| crystal | method | remark | Φ<sub>m</sub>,eff [eV] |
|---|---|---|---|
| crystalline TiWN2 on amorphous SiO2 | ML-r2SCAN meta-GGA | a learned potential made the glass; this method failed a lab check | 3.6 |